crystal  symmetry  theory  intensity reflection coefficient at 450 nm [%]
Ga6Cu4Ca  P-6m2  ML-r²SCAN  68.8
TaInIr2Rh4  Cmmm  ML-r²SCAN  60.8
Cu2Pd3La2  Cmcm  ML-r²SCAN  46.7
Au2MnSc  Amm2  ML-r²SCAN  46.9
Co2CrV3  P4/mmm  ML-r²SCAN  60.2
La2NbPt3Si4  P-4m2  ML-r²SCAN  47.8
Ta4Zr3Sr  P4/mmm  ML-r²SCAN  46.3
ZrRhS2  Pnma  ML-r²SCAN  39.9
PdHf3Rh4  Pm  ML-r²SCAN  47.8
AlIn2Au4Ba  P-3m1  ML-r²SCAN  62.1
Hf4Sr2Mg  Immm  ML-r²SCAN  52.4
GaAgIrMn  I-4m2  ML-r²SCAN  51.4
CaZnGe2  Pnma  ML-r²SCAN  51.8
Ga2In4La  Cmmm  ML-r²SCAN  71.1
PaTe4IrRu  Fd-3m  ML-r²SCAN  44.1
Zr3Ni20Si6  Fm-3m  ML-r²SCAN  50.1
Zn2Au4La  I4/mmm  ML-r²SCAN  59.6
W5Mo6Ta  Immm  ML-r²SCAN  55.6
Sc8P3NI4  R-3m  ML-r²SCAN  29.3
Ag2Pd2Ga  P4/mbm  ML-r²SCAN  51.2
Ag2BiAu2  R-3m  ML-r²SCAN+rVV10  63.3
ZnTa2Ga2  Cmcm  ML-r²SCAN  49.5
SnGa4Ir3Ba2  P-3m1  ML-r²SCAN  49.7
Al3Rh4Sc  P4/mmm  ML-r²SCAN  43.9